Estimates, from a fitted model

Exercise 4. Use the fact that the ML-estimated highest optical mode frequency of copper phosphide (Cu$_2$P$_3$) is 452 cm⁻¹.
Exercise 4. Use the fact that the ML-estimated band gap of BrNbS is 1.09 eV.
Exercise 4. Use the fact that the ML-estimated melting temperature of cesium bismuth bromide (Cs$_3$BiBr$_6$) is 880 K.
Exercise 4. Use the fact that the ML-estimated atomic volume of CuH$_3$C$_2$OCl is 12.44 Å^3.
Exercise 4. Use the fact that the ML-estimated band gap of Y$_2$LaBiSe$_2$O$_4$ is 1.49 eV.
Exercise 4. Use the fact that the ML-estimated static permittivity of Se7V2Zn2 is 8.5.
Exercise 4. Use the fact that the ML-estimated heat conductivity of Nd4Pb(SeO)4 is 1.6 W/(m K).
Exercise 4. Use the fact that the ML-estimated lowest direct gap of Na2CuC2 is 3.08 eV.
Exercise 4. Use the fact that the ML-estimated Vickers hardness of manganese palladium germanide (Mn$_2$Pd$_3$Ge) is 3.44 GPa.
Exercise 4. Use the fact that the ML-estimated enthalpy of formation from the elements of Cs0.7K0.3ICl2 (R-3m) is -1.3 eV per atom.
Exercise 4. Use the fact that the ML-estimated optical dielectric constant of LaSeO$_3$ is 4.19.
Exercise 4. Use the fact that the ML-estimated band gap of B$_{2.25}$CsFe$_{0.75}$O$_7$Si is 3.24 eV.